Estimates for ideal, clean interfaces

We ran ML-r2SCAN+rVV10 on the Ru2Si(010)/cubic CdS(110) interface (remark: this method failed a lab check: work of separation) and found that its work of separation is 1.57 J/m².
We ran ML-r2SCAN+rVV10 on the Sr(10-11)/MgTe(10-10) interface (remark: this method failed a lab check: work of separation) and found that its work of separation is 0.79 J/m².
We ran ML-r2SCAN+rVV10 on CuAu(101) on ZrO2(101) (tetragonal zirconia structure) (remark: this method failed a lab check: a work of adhesion's change between two substrates) and found that its work of separation is 0.82 J/m².
We ran ML-r2SCAN+rVV10 on C2/m TiO(20-1) on Cmce Ba2PdF6(100) (remark: this method failed a lab check: work of separation) and found that its work of separation is 1.55 J/m².
We ran ML-r2SCAN+rVV10 on the Nb2Se(001)/LaVO4(010) interface (remark: this method failed a lab check: work of separation) and found that its work of separation is 0.98 J/m².
When I4/mmm TiAl3(112) on Pnma SnSe(100) is calculated with ML-r2SCAN+rVV10 (remark: this method failed a lab check: work of separation), the work of separation is 0.88 J/m².
When the Rh(100)/Cu2ZnGeSe4(001) interface is calculated with ML-r2SCAN+rVV10 (remark: this method failed a lab check: work of separation), the work of separation is 1.99 J/m².
We ran ML-r2SCAN+rVV10 on the Au(110)/K3Sb(10-10) interface (remark: this method failed a lab check: work of separation) and found that its work of separation is 1.26 J/m².
When the RbLaS2(10-14)/BaAu2P4(001) interface is calculated with ML-r2SCAN+rVV10, the work of separation is 0.64 J/m².
We ran ML-r2SCAN+rVV10 on the Cr3C(011)/BaBr2(001) interface (remark: this method failed a lab check: work of separation) and found that its work of separation is 1.36 J/m².
We ran ML-r2SCAN+rVV10 on the Au(110)/MnAs(10-10) interface and found that its work of separation is 1.7 J/m².
When the Ta2GaC(0001)/CoSi(111) interface is calculated with ML-r2SCAN+rVV10, the work of separation is 5.27 J/m².
When the LaCd(110)/CaF2(110) interface is calculated with ML-r2SCAN+rVV10 (remark: this method failed a lab check: work of separation), the work of separation is 1.37 J/m².
We ran ML-r2SCAN+rVV10 on the RbTbSe2(10-11)/ZnSe(110) interface and found that its work of separation is 0.26 J/m².
When the Ba3SnO(100)/Cu2ZnSnS4(001) interface is calculated with ML-r2SCAN+rVV10 (remark: this method failed a lab check: work of separation), the work of separation is 2.34 J/m².
When R32 Ni3S2(21-31) on Im-3m Nb(111) is calculated with ML-r2SCAN+rVV10, the work of separation is 3.64 J/m².